{"compound": "Li3FeHP2O8", "space_group": "P-1", "method": "ML-r2SCAN+U and HSE06", "clamped-ion dielectric permittivity ε(∞)": 2.60}
{"compound": "HfO2–Zr3In interface, with 2 interfacial O atoms per nm²", "method": "ML-r²SCAN", "remark": "a learned potential made the glass", "unrelaxed work of separation [J m-2]": 3.41}
{"compound": "amorphous titanium gallium oxide (Ga/(Ti+Ga) = 0.16)", "method": "ML-r2SCAN+rVV10", "remark": "a learned potential made the glass", "material density [g/cm^3]": 4.08}
{"compound": "Ga0.6Ta0.4O1.9/GaN interface", "method": "ML-r2SCAN with hybrid band edges", "remark": "a learned potential made the glass; this method failed a lab check", "conduction band offset (Ga0.6Ta0.4O1.9 relative to GaN) [eV]": 1.47}
{"compound": "ZrO2–Au3Zr interface, with 2 interfacial O atoms per nm²", "method": "ML-r²SCAN", "remark": "a learned potential made the glass; this method failed a lab check", "effective gate work function φ_m,eff [eV]": 4.16}
{"compound": "tetragonal BeSiAs2", "space_group": "I-42d, No. 122", "system": "Cu at the Be position, in the growth that favours it most", "method": "ML-r2SCAN with HSE06 band edges", "remark": "further charges may be stable", "formation energy for E_F in the middle of the band gap [eV]": 0.31}
{"compound": "hexagonal Sc", "space_group": "P6/mmm, No. 191", "system": "dilute Mo solute", "method": "ML-r²SCAN", "enthalpy of solution from the pure element [eV]": 0.92}
{"compound": "rhombohedral Y3N2 (yttrium nitride)", "space_group": "R-3m, No. 166", "system": "(02-21)-oriented surface", "method": "ML-r²SCAN", "r2SCAN E_ad(CH3) [eV]": -0.48}
{"compound": "MgSc2VO6", "space_group": "P1", "method": "ML-r2SCAN+U", "estimated VBM–CBM gap [eV]": 1.36}
{"compound": "tetragonal Pt-Hf compound PtHf3", "space_group": "P4/nmm, No. 129", "system": "(214)-oriented surface", "method": "ML-r²SCAN", "γ_surf [J m-2]": 1.91}
{"compound": "monoclinic CsAl3As7CN9", "space_group": "C2/c, No. 15", "method": "ML-r²SCAN", "rigidity modulus [GPa]": 19.9}
{"compound": "HfSe3(001) grown on BaZrO3(110)", "method": "ML-r2SCAN+rVV10 with HSE06 band edges", "valence band offset ΔE_v (positive if lower in BaZrO3) [eV]": 1.15}
{"compound": "I-42d SiO2(100) on I-42d CuGaS2(110)", "method": "ML-r2SCAN+rVV10 with HSE06 band edges", "valence band offset ΔE_v (positive if lower in CuGaS2) [eV]": -3.60}
{"compound": "Be(0001) on V-ended V3Si(001) (A15 structure)", "method": "ML-r2SCAN+rVV10", "remark": "this method failed a lab check", "work of separation (WoS) [J m-2]": 3.66}
{"compound": "amorphous S21B23Se56", "method": "ML-r2SCAN+rVV10", "remark": "a learned potential made the glass", "material density [g/cm^3]": 3.30}
{"compound": "Ba2Al8Zn12Ge2Mo3P6", "space_group": "I-4m2", "method": "ML-r²SCAN", "estimated VBM–CBM gap [eV]": 0.00}
{"compound": "SrHf0.25Ge0.75O3/KTaO3 on SrHf0.25Ge0.75O3(001)", "method": "an ML model of a dielectric-dependent hybrid + SOC", "remark": "this method failed a lab check", "valence band offset ΔE_v (positive if lower in KTaO3) [eV]": 0.26}
{"compound": "Ru in the Ti matrix (T = 800 K)", "method": "ML-r²SCAN", "intergranular segregation free energy [eV]": -0.53}
{"compound": "orthorhombic KLaGe (potassium lanthanum germanide)", "space_group": "Pnma, No. 62", "system": "Na at the K position", "method": "ML-r2SCAN with HSE06 band edges", "remark": "further charges may be stable", "acceptor ionization energy (0/-) [eV]": 0.78}
{"compound": "tetragonal Sr2Sn4ZnSi3 (strontium tin zinc silicide)", "space_group": "P-4m2, No. 115", "system": "(001)-oriented surface", "method": "ML-r²SCAN", "γ_surf [J m-2]": 0.49}
{"compound": "rhombohedral K4MgI6 (potassium magnesium iodide)", "space_group": "R-3c, No. 167", "system": "(12-32)-oriented surface, from the bulk band edges", "method": "ML-HSE06", "IP [eV]": 6.01}
{"compound": "Au(111) on a FeB-structured TiSi(210) substrate", "method": "ML-r2SCAN+rVV10", "remark": "this method failed a lab check", "work of separation (WoS) [J m-2]": 2.51}
{"compound": "amorphous SiO2/HfO2 with an oxide layer of 75% Sc and 25% Y", "method": "ML-r²SCAN", "remark": "a learned potential made the glass; this method failed a lab check; the HfO2 is largely crystalline", "threshold-voltage change (ΔV_TH) [V]": -0.188}
{"compound": "monoclinic MnTeI2", "space_group": "P21/m, No. 11", "system": "(001)-oriented surface", "method": "ML-r2SCAN+rVV10", "IP [eV]": 5.68}
{"compound": "HfGa3/CdSe(000-1) contact", "method": "ML-r²SCAN", "interface energy per unit area [J m-2]": 0.45}
{"compound": "monoclinic TlTeSe", "space_group": "P21/c, No. 14", "method": "ML-r2SCAN+rVV10", "rigidity modulus [GPa]": 9.0}
{"compound": "monoclinic La-Zn-Cu-Ag compound La4Zn9CuAg", "space_group": "C2/m, No. 12", "method": "ML-r²SCAN", "E_f [eV per atom]": -0.31}
{"compound": "tetragonal In8Ga3Co4S24 (indium gallium cobalt sulfide)", "space_group": "P4mm, No. 99", "method": "ML-r²SCAN", "bulk modulus B [GPa]": 36.1}
{"compound": "Hg in the Al matrix (T = 750 K)", "method": "ML-r²SCAN", "intergranular segregation free energy [eV]": -0.42}
{"compound": "rhombohedral Lu6NpO12 (lutetium neptunium oxide)", "space_group": "R-3, No. 148", "system": "Np and Lu on each other's sites, charge: 0", "method": "ML-r²SCAN", "close anti-site pair energy [eV]": 1.07}
{"compound": "amorphous Si53In47 oxide", "method": "ML-r2SCAN+rVV10", "remark": "a learned potential made the glass", "material density [g/cm^3]": 4.37}
{"compound": "orthorhombic W-Mo-Ru-Pt compound WMoRuPt", "space_group": "Pmmm, No. 47", "system": "(122)-oriented surface", "method": "ML-r²SCAN", "r2SCAN E_ad(CH3) [eV]": 0.01}